Surrogate-model predictions

At the ML-predicted r²SCAN+rVV10 level, the cubic Sc₂O₃ (110)/cubic ErAuSn (110) interface shows a work of separation of 1.74 J/m².
According to ML-predicted r²SCAN+rVV10, Sn (100) on a Mo-terminated Mo₃Si (110) substrate (remark: this method has passed no lab check, and failed one on pairs that react) has a work of separation of 3.09 J/m².
At the ML-predicted r²SCAN+rVV10 level, In (101) on a PdSi (011) substrate (remark: this method has passed no lab check, and failed one on pairs that react) shows a work of separation of 1.64 J/m².
At the ML-predicted r²SCAN+rVV10 level, P6/mmm TiB2(0001) on P63/mmc V2AlC(0001) shows a work of separation of 8.6 J/m².
At the ML-predicted r²SCAN+rVV10 level, the tetragonal Mo₅Si₃ (100)/cubic CaO (100) interface (remark: this method failed a lab check: work of separation) shows a work of separation of 1.78 J/m².
At the ML-predicted r²SCAN+rVV10 level, the rhombohedral Sr₂NI (0001)/monoclinic Gd₃BiO₃ (20-1) interface shows a work of separation of 0.95 J/m².
At the ML-predicted r²SCAN+rVV10 level, the hexagonal AuSn (0001)/GaSe (0001) [P-6m2] interface (remark: this method failed a lab check: work of separation) shows a work of separation of 0.42 J/m².
At the ML-predicted r²SCAN+rVV10 level, CuPd(110) on Zr-ended CaZrO3(010) (orthorhombic perovskite structure) (remark: this method failed a lab check: a work of adhesion's change between two substrates) shows a work of separation of 1.39 J/m².
At the ML-predicted r²SCAN+rVV10 level, Pbcm TlF(100) on R-3c NaNO3(10-14) shows a work of separation of 0.18 J/m².
According to ML-predicted r²SCAN+rVV10, the orthorhombic Mo₂C (111)/tetragonal TaO₂ (110) interface has a work of separation of 2.38 J/m².
According to ML-predicted r²SCAN+rVV10, Cd (0001) on an IrO₂ (100) substrate (remark: this method has passed no lab check, and failed one on pairs that react) has a work of separation of 1.81 J/m².
At the ML-predicted r²SCAN+rVV10 level, the cubic V₃Sb (100)/tetragonal Co₂B (110) interface shows a work of separation of 4.93 J/m².
At the ML-predicted r²SCAN+rVV10 level, the cubic NiAl (110)/cubic NiO (100) interface (remark: this method failed a lab check: work of separation) shows a work of separation of 1.38 J/m².
At the ML-predicted r²SCAN+rVV10 level, the trigonal Ta₂N (11-2-1)/hexagonal AlB₂ (10-11) interface shows a work of separation of 3.54 J/m².
According to ML-predicted r²SCAN+rVV10, Fddd Sc2Se3(001) on Fm-3m Na2O(110) has a work of separation of 1.64 J/m².
At the ML-predicted r²SCAN+rVV10 level, the cubic YAg (100)/hexagonal WC (10-10) interface shows a work of separation of 4.07 J/m².
At the ML-predicted r²SCAN+rVV10 level, the cubic ScSe (100)/cubic TiW (100) [bcc (100)] interface shows a work of separation of 1.94 J/m².
According to ML-predicted r²SCAN+rVV10, the hexagonal WC (10-11)/cubic CoSi₂ (110) interface has a work of separation of 4.12 J/m².
According to ML-predicted r²SCAN+rVV10, I4/mcm Fe2B(001) on Pnma SrCO3(101) (remark: this method failed a lab check: work of separation) has a work of separation of 0.68 J/m².
At the ML-predicted r²SCAN+rVV10 level, Sc (0001) on a TiB (101) substrate (remark: this method has passed no lab check, and failed one on pairs that react) shows a work of separation of 3.9 J/m².
At the ML-predicted r²SCAN+rVV10 level, the rhombohedral TeO₃ (10-11)/orthorhombic TlAgTe (001) interface shows a work of separation of 1.74 J/m².
According to ML-predicted r²SCAN+rVV10, P63/mmc Dy(0001) on Cmcm YGe(001) has a work of separation of 2.01 J/m².
At the ML-predicted r²SCAN+rVV10 level, P63/mmc Cr2AlC(10-10) on I4/mmm Ba2ZrS4(110) (remark: this method failed a lab check: work of separation) shows a work of separation of 0.92 J/m².
According to ML-predicted r²SCAN+rVV10, the cubic RbF (100)/tetragonal Si₃Ge (210) [diamond structure (310)] interface has a work of separation of 0.6 J/m².
At the ML-predicted r²SCAN+rVV10 level, P-3m1 TiS2(0001) on P63/mmc MgMoN2(0001) shows a work of separation of 2.03 J/m².
According to ML-predicted r²SCAN+rVV10, I4/mmm In(101) on P-3m1 BaMg2Bi2(10-11) (remark: this method failed a lab check: work of separation) has a work of separation of 0.66 J/m².
According to ML-predicted r²SCAN+rVV10, the tetragonal Nb₅Si₃ (110)/cubic HoHg (100) interface has a work of separation of 3.24 J/m².
At the ML-predicted r²SCAN+rVV10 level, P3121 IrGe4(10-11) on F-43m AlSb(100) (remark: this method failed a lab check: work of separation) shows a work of separation of 1.31 J/m².
According to ML-predicted r²SCAN+rVV10, the cubic MgAu (100)/cubic TiC (100) interface has a work of separation of 1.88 J/m².
According to ML-predicted r²SCAN+rVV10, Na (110) on an anatase-structured TiO₂ (101) substrate (remark: this method failed a lab check: a work of adhesion's change between two substrates) has a work of separation of 1.13 J/m².
At the ML-predicted r²SCAN+rVV10 level, the orthorhombic PtSi (011)/tetragonal Nb₂₁S₈ (100) interface shows a work of separation of 3.08 J/m².
At the ML-predicted r²SCAN+rVV10 level, C2/c Pd5B2(100) on P63/mmc MnAs(10-10) shows a work of separation of 2.13 J/m².